Estimated by a model fitted to DFT

- α-Al2O3 [R-3c], C on Al's site next to interstitial Li: surrogate DFT-HSE06 binding energy (positive if they attract) (C_Al(+1) + Li_i(+1) → C_Al–Li_i(+2)) 0.51 eV
- InGaZnO₄ (IGZO) [P2/m, no. 10], defect pair of a Na dopant on a Ga site and a Zn monovacancy, an ordered alloy: estimated DFT-HSE06 (remark: shallow levels aren't counted) transition level above valence band (+1/0) 0.63 eV
- wurtzite gallium(III) nitride, defect pair of an As dopant on a N site and a Te dopant on a N site: estimated DFT-HSE06 binding energy (positive if they attract) (Fermi level at mid-gap) 0.07 eV
- C [Fd-3m], O on C's site next to Pt on C's site: estimated DFT-HSE06 (remark: shallow levels aren't counted) transition level above valence band (+2/+1) 0.3 eV
- ZrSiO₄ (zirconium orthosilicate) [I4₁/amd, no. 141], diffusion of interstitial N, zircon-type, q=-1: ML-DFT-r2SCAN migration barrier 1.31 eV
- polar orthorhombic hafnium dioxide [Pca2₁, no. 29], defect pair of interstitial Be and interstitial Cr: surrogate DFT-HSE06 (remark: shallow levels aren't counted) transition level above valence band (+4/+3) 2.78 eV
- w-aluminum nitride, defect pair of a Ge dopant on an Al site and interstitial Na: ML-DFT-HSE06 binding energy (positive if they attract) (Ge_Al(+1) + Na_i(+1) → Ge_Al–Na_i(+2)) -0.54 eV
- bixbyite In2O3 [Ia-3], vacancy of O next to interstitial Cu: ML-estimated DFT-HSE06 binding energy (positive if they attract) (Fermi level at mid-gap) -0.52 eV